Machine-learning estimates, not calculations

We ran ML-estimated r2SCAN+rVV10 on P-62m Pt2Ge(11-21) on Fm-3m Co(100) and found that its work of separation W_sep is 3.61 J/m².
We ran ML-estimated r2SCAN+rVV10 on cubic TiRe (100) on a tetragonal Nb4N5 (100) substrate and found that its work of separation W_sep is 4.05 J/m².
We ran ML-estimated r2SCAN+rVV10 on Fm-3m Au(110) on Pnma GdAlO3(100) (remark: this method failed a lab check: work of separation) and found that its work of separation W_sep is 1.09 J/m².
When orthorhombic Cu3PSe4 (010) on a rhombohedral Sb2Te3 (0001) substrate is calculated with ML-estimated r2SCAN+rVV10, the work of separation W_sep is 0.27 J/m².
We ran ML-estimated r2SCAN+rVV10 on the interface between NiAl (110) and HfO2 (110) (polar orthorhombic hafnia structure) (remark: this method failed a lab check: a work of adhesion's change between two substrates) and found that its work of separation W_sep is 1.74 J/m².
We ran ML-estimated r2SCAN+rVV10 on the interface between Hf (0001) and Nb2C (01−11) (anti-CdI2 type) (remark: this method has passed no lab check, and failed one on pairs that react) and found that its work of separation W_sep is 4.08 J/m².
We ran ML-estimated r2SCAN+rVV10 on cubic V (110) on a tetragonal GeO2 (110) substrate (remark: this method failed a lab check: work of separation) and found that its work of separation W_sep is 3.28 J/m².
We ran ML-estimated r2SCAN+rVV10 on cubic LuMg (110) on a rhombohedral HgIn (01-12) substrate and found that its work of separation W_sep is 2.07 J/m².
We ran ML-estimated r2SCAN+rVV10 on orthorhombic Ru5Si3 (010) on a cubic NbRh3 (100) substrate and found that its work of separation W_sep is 4.83 J/m².
When tetragonal Y2BiO2 (001) on a hexagonal Ta2AlC (0001) substrate is calculated with ML-estimated r2SCAN+rVV10, the work of separation W_sep is 3.06 J/m².
When hexagonal AlB2 (10-11) on a TiSi2 (001) (Fddd) substrate is calculated with ML-estimated r2SCAN+rVV10, the work of separation W_sep is 2.6 J/m².
When cubic Li (110) on a rhombohedral KLaS2 (0001) substrate is calculated with ML-estimated r2SCAN+rVV10 (remark: this method failed a lab check: work of separation), the work of separation W_sep is 0.51 J/m².
We ran ML-estimated r2SCAN+rVV10 on hexagonal NiSb (10-10) on a monoclinic HfSe3 (001) substrate (remark: this method failed a lab check: work of separation) and found that its work of separation W_sep is 0.35 J/m².
We ran ML-estimated r2SCAN+rVV10 on hexagonal AlB2 (10-12) on a cubic RuAl (100) substrate and found that its work of separation W_sep is 6.9 J/m².
We ran ML-estimated r2SCAN+rVV10 on cubic Cu (110) on a cubic NbC (100) substrate and found that its work of separation W_sep is 2.24 J/m².
We ran ML-estimated r2SCAN+rVV10 on tetragonal Hf2Ge (112) on a tetragonal Pt2Si (101) substrate and found that its work of separation W_sep is 3.8 J/m².
When cubic K2S (110) on an orthorhombic YCrO3 (100) substrate is calculated with ML-estimated r2SCAN+rVV10, the work of separation W_sep is 1.26 J/m².
We ran ML-estimated r2SCAN+rVV10 on cubic Cr (110) on a rhombohedral CuInO2 (01-12) substrate (remark: this method failed a lab check: work of separation) and found that its work of separation W_sep is 2.7 J/m².
We ran ML-estimated r2SCAN+rVV10 on Fm-3m ZrO2(110) on Fd-3m ZnAl2S4(110) and found that its work of separation W_sep is 0.87 J/m².
We ran ML-estimated r2SCAN+rVV10 on cubic SrHg (110) on a rhombohedral KNO3 (11-20) substrate (remark: this method failed a lab check: work of separation) and found that its work of separation W_sep is 0.72 J/m².
We ran ML-estimated r2SCAN+rVV10 on cubic Rb2SnCl6 (110) on an orthorhombic InI (010) substrate and found that its work of separation W_sep is 0.19 J/m².
We ran ML-estimated r2SCAN+rVV10 on cubic Co2MnSn (100) on a tetragonal CdSnP2 (110) substrate (remark: this method failed a lab check: work of separation) and found that its work of separation W_sep is 2.79 J/m².
When Cd(0001) on HfGeO4(112) (scheelite structure) is calculated with ML-estimated r2SCAN+rVV10 (remark: this method failed a lab check: a work of adhesion's change between two substrates), the work of separation W_sep is 0.92 J/m².
We ran ML-estimated r2SCAN+rVV10 on cubic ScAs (100) on a cubic Li3NbO4 (100) substrate (remark: this method failed a lab check: work of separation) and found that its work of separation W_sep is 0.73 J/m².
When P63/mmc Ti(0001) on P42/mnm TiO2(100) is calculated with ML-estimated r2SCAN+rVV10 (remark: this method failed a lab check: work of separation), the work of separation W_sep is 3.63 J/m².
When orthorhombic Ir3Si4 (100) on an orthorhombic Ni2Si (101) substrate is calculated with ML-estimated r2SCAN+rVV10, the work of separation W_sep is 3.54 J/m².
We ran ML-estimated r2SCAN+rVV10 on trigonal PtTe2 (0001) on a 4H SiC (0001)B substrate (remark: this method failed a lab check: work of separation) and found that its work of separation W_sep is 0.86 J/m².
When P63/mmc Dy(10-11) on P63/mmc Tl(10-11) is calculated with ML-estimated r2SCAN+rVV10, the work of separation W_sep is 1.95 J/m².
We ran ML-estimated r2SCAN+rVV10 on R-3 ZnPdF6(0001) on P63/mmc GaSe(0001) and found that its work of separation W_sep is 0.42 J/m².
We ran ML-estimated r2SCAN+rVV10 on P21/c MoO2(10-1) on P63mc AlN(0001)B (remark: this method failed a lab check: work of separation) and found that its work of separation W_sep is 1.94 J/m².
We ran ML-estimated r2SCAN+rVV10 on orthorhombic SrCaSn (100) on a tetragonal ZnP2 (001) substrate and found that its work of separation W_sep is 1.22 J/m².
When orthorhombic Si2N2O (110) on a cubic Bi2Sn2O7 (110) substrate is calculated with ML-estimated r2SCAN+rVV10, the work of separation W_sep is 1.54 J/m².